Rough figures, taken from calculations and perturbed at random

* 4H-SiC (space group P63mc), F_i defect directly beside substitutional B on the Si site: approximate HSE06 (remark: B_Si–F_i can rearrange into a lower defect; at or just beyond a band edge in HSE06) +1/0 transition level relative to the CBM (downward) 2.9 eV